Approximate values: calculated results with some random noise added.

Result for the AlAs/GaAs(001) heterojunction with an interfacial N_As defect (impurity sheet density 0.78×10¹⁴ cm⁻²), approximate r²SCAN level, segregation energy (from the interior of GaAs): about -1.3 eV.
Result for manganese substituted for gallium or indium at the interface between In0.5Ga0.5As and the InP(001) substrate (impurity sheet density 1.43×10¹⁴ cm⁻²), approximate HSE06 level, segregation energy (from the interior of InP): -0.19 eV.
Entry for the Ge/Si(001) heterojunction with Se on an interfacial Ge or Si site (impurity sheet density 1.69×10¹⁴ cm⁻²): approximate HSE06 segregation energy (from the interior of Si) = about 0.0 eV.
According to approximate r²SCAN, the segregation energy (from the interior of Si) for Si0.5Ge0.5 on (110) Si with Sb substitution for either Ge or Si at the interface (impurity sheet density 1.19×10¹⁴ cm⁻²) (remark: the alloy is an ordered stand-in) equals about -0.01 eV.
In the case of P in place of Ge or Si at the interface of Ge on Si(001) (0.84×10¹⁴ per cm²), the segregation energy (from the interior of Si) from approximate r²SCAN is about -0.02 eV.
Note that the approximate HSE06 segregation energy (from the interior of In0.5Ga0.5As) for oxygen substituted for arsenic or phosphorus at the interface between In0.5Ga0.5As and the InP(001) substrate (impurity sheet density 1.43×10¹⁴ cm⁻²) is about -0.21 eV.
Method: approximate HSE06; property: segregation energy (from the interior of GaAs); structure: the Al0.5Ga0.5As/GaAs(001) heterojunction with an interfacial Sb_As defect (impurity sheet density 1.56×10¹⁴ cm⁻²); value: about 0.00 eV.
Evaluating the segregation energy (from the interior of Si) for Al substituting for Si at the interface between GaP and the Si(001) substrate (impurity sheet density 1.69×10¹⁴ cm⁻²) with approximate r²SCAN gives -1.0 eV.
[approximate r²SCAN] The segregation energy (from the interior of Si0.75Ge0.25) for the F interstitial at the interface between the Si layer and the underlying Si0.75Ge0.25(001) (impurity sheet density 0.83×10¹⁴ cm⁻²) (remark: the alloy is an ordered stand-in) is 0.03 eV.
The value we adopt for the approximate r²SCAN segregation energy (from the interior of GaAs) of the Al0.5Ga0.5As/GaAs(001) heterojunction with an interfacial Te_As defect (impurity sheet density 1.56×10¹⁴ cm⁻²) is about -0.02 eV.
Turning to Bi in place of As at the interface of Al0.25Ga0.75As on GaAs(001) (1.56×10¹⁴ per cm²), the approximate r²SCAN segregation energy (from the interior of Al0.25Ga0.75As) amounts to about -0.09 eV.
[approximate r²SCAN] The segregation energy (from the interior of Si0.75Ge0.25) for the Li interstitial at the interface between the Si layer and the underlying Si0.75Ge0.25(001) (impurity sheet density 0.83×10¹⁴ cm⁻²) (remark: the alloy is an ordered stand-in) is 0.0 eV.
Based on approximate r²SCAN, the segregation energy (from the interior of GaP) for the GaP/Si(001) interface containing Br interstitials (impurity sheet density 1.69×10¹⁴ cm⁻²) is estimated at about -0.41 eV.
We consider the GaP/Si(001) interface containing Na interstitials (impurity sheet density 1.69×10¹⁴ cm⁻²), for which the approximate HSE06 segregation energy (from the interior of GaP) is about -0.32 eV.
Our approximate HSE06 estimate of the segregation energy (from the interior of Si0.75Ge0.25) for Si0.75Ge0.25 on (001) Si with Ga substitution for either Ge or Si at the interface (impurity sheet density 1.69×10¹⁴ cm⁻²) (remark: the alloy is an ordered stand-in) is about 0.2 eV.
